## N3In [Pm-3n]
ML-optB86b-vdW results
density: 4.05 g/cm³

## FeCrSnS6 [P42nm], at 300 K
ML-r2SCAN+U results
lattice thermal diffusivity: 3.86 mm²/s

## AuZnGaSe3 [Cm]
ML-DFT-r2SCAN results
bulk over shear modulus: 3.00

## sodium germanate [P6_3/mmc]
ML-r2SCAN shifted to the HSE06 gap results
refractive index at 589 nm: 1.68

## Rb2NpO4 [I4/mmm]
ML-DFT-r2SCAN results
formation energy with spin-orbit coupling: -2.68 eV/atom

## Mn3NiSi3 [C2/m]
ML-DFT-r2SCAN results
elastic constant (C33): 264 GPa

## Co3AlO6 [I4_1/amd]
ML-DFT-HSE06 results
density: 5.42 g/cm³

## Ru4Si3 [I4/mmm]
ML-DFT-r2SCAN results
states at Fermi level with spin-orbit coupling: 0.528 per eV per atom

## interface of In0.5Ga0.5P with In0.25Al0.75P, (001) orientation, at the in-plane lattice constant of In0.5625Al0.4375P
ML-HSE06+SOC results
predicted first layer's gap: 1.86 eV

## NbMo2O3 [P4/mmm]
ML-DFT-r2SCAN results
sunlight absorbed by an opaque piece: 44.8 %

## Fe4Co3Rh [I4/mmm]
ML-DFT-r2SCAN results
resistivity times mean free path along best axis: 9.4 ×10⁻¹⁶ Ω m²

## Mg2Rh5InB2 [P4/mbm]
ML-DFT-r2SCAN results
rms Fermi velocity: 5.50 ×10⁵ m/s

## interface of Si0.15625Ge0.84375 with ZnSe0.375Te0.625, (001) orientation, at the in-plane lattice constant of Zn0.875Cd0.125Se
ML-HSE06+SOC results
predicted first layer's gap: 0.73 eV

## GeAs2S4 [R-3m]
ML-optB86b-vdW results
density: 4.13 g/cm³

## BaGePbSi3O9 [P-1]
ML-DFT-r2SCAN results
Young's modulus: 68 GPa

## Sr2CdTaO6 [Pmn21]
ML-r2SCAN+U results
formation energy with spin-orbit coupling: -2.67 eV/atom

## Na4Sr4MgIn2Sn8 [R-3m]
ML-DFT-r2SCAN results
unscreened plasma energy of free electrons: 1.74 eV

## In5Ga2N7 [P3_1], at 300 K
ML-DFT-r2SCAN results
median lifetime (heat carriers): 93 ps

## BaScBSe4 [P21/m], interstitial B, in the growth that favours it most
ML-r2SCAN+rVV10 with HSE06 band edges results
remark: further charges may be stable
formation energy with Fermi level at valence band top (charge 0): 3.03 eV

## MgCaO2 [P3m1], substitutional Li impurity at the Mg site
ML-r2SCAN, against HSE06's band edges results
defect's deepest level, from the nearer band edge: 1.24 eV

## Ba2V6O13 [Pmc2_1]
ML-DFT-r2SCAN results
daylight through a 10 nm film: 80.2 %

## Ac2MnIrN4 [Pma2]
ML-DFT-r2SCAN results
cohesive energy: 5.41 eV/atom

## rhenium trichloride [R-3m], at 300 K
ML-r2SCAN+rVV10 results
frequency below which heat is carried (50%): 22.4 cm-1

## MnV2O2F6 [C2]
ML-r2SCAN+U shifted to the HSE06 gap results
predicted onset above band gap: 0.053 eV